Output of a DFT surrogate (not calculations):

[ML-HSE06+SOC] Al0.5625Ga0.4375As0.9375Sb0.0625/Al0.25Ga0.75P0.6875Sb0.3125, strained to GaAs (001): predicted band gap of Al0.5625Ga0.4375As0.9375Sb0.0625 = 1.80 eV